Estimates, from a fitted model

# ML-estimated band-gap energy [eV]; ML-estimated hardness [GPa]; ML-estimated characteristic Debye temperature [K]; ML-estimated bulk modulus B [GPa]; ML-estimated shear modulus μ [gigapascals]
TlP₀.₃₈Ge₀.₆₂Se₂ (P1, triclinic): 1.53, 1.07, 139, 23, 9.3
Nd3ZrAgS7 (P63): 2.12, 4.06, 284, 70, 35.2
Zr₂SnPbSe₂O₅: 1.70, 4.36, 293, 90, 41.8
Cd3As2S8: 2.43, 1.77, 216, 31, 14.9
AgSe₃Bi₃S₂: 0.45, 0.81, 165, 46, 17.4
Rb₂TiTeO₆: 3.08, 5.9, 419, 90, 54
Ga₁.₈Cu₀.₁₅S₂.₈₅: 2.60, 3.85, 309, 51, 25.1
BiFe2P3O12: 2.41, 7.0, 446, 80, 47.5
KMn₀.₉₅V₀.₀₅AsO₄: 2.99, 3.05, 352, 56, 24.2
RbYSe₀.₂S₁.₈: 3.70, 2.10, 286, 46, 28.2
Ca₃Ti₂Si₂.₁Sn₀.₉O₁₂: 3.16, 7.8, 574, 130, 70
SrNdGaO₄: 4.80, 7.5, 460, 140, 71
Ba₂Zn₀.₂B₂S₁.₃Se₃.₉: 2.79, 2.26, 189, 28, 14.2
CuGa₀.₃₃Cr₀.₆₇O₂: 2.93, 7.3, 459, 160, 61
CsGdGeSe4: 2.45, 1.87, 159, 22, 11.9
Rb₂ScV₂S₁₁: 1.45, 1.92, 225, 20, 11.7